## tetragonal La₂Si (P4/nmm, #129)
ML-r2SCAN meta-GGA results
formation energy: -0.57 eV/atom

## AlV2Cl6 (C2/m)
ML-r2SCAN+U+rVV10 results
formation energy: -1.57 eV/atom

## hexagonal La₃MnWO₆S₃ (P6₃/m, #176)
ML-r2SCAN meta-GGA results
formation energy: -2.78 eV/atom

## CaSnF4 (Cmc21)
ML-r2SCAN meta-GGA results
formation energy: -3.28 eV/atom

## cubic Y₆Rh₂₃C (Fm-3m, #225)
ML-r2SCAN meta-GGA results
formation energy: -0.48 eV/atom

## CaLaGa3O7 (Cmm2)
ML-r2SCAN meta-GGA results
formation energy: -2.67 eV/atom

## V2Sn2Co2GeAl (P-4m2)
ML-r2SCAN meta-GGA results
formation energy: -0.06 eV/atom

## orthorhombic KAl₃P₆O₂₀ (C222₁, #20)
ML-r2SCAN meta-GGA results
formation energy: -2.68 eV/atom

## monoclinic AgIr₄ (P2₁/m, #11)
ML-r2SCAN meta-GGA results
formation energy: 0.10 eV/atom

## trigonal Ho₄V₃In₆Ag₂Au (P3m1, #156)
ML-r2SCAN meta-GGA results
formation energy: -0.40 eV/atom

## tetragonal Ca₈Bi₅I (I-4, #82)
ML-r2SCAN+rVV10 results
formation energy: -1.16 eV/atom

## tetragonal Cr₄Co₅Sb₅ (I-4, #82)
ML-r2SCAN meta-GGA results
formation energy: 0.01 eV/atom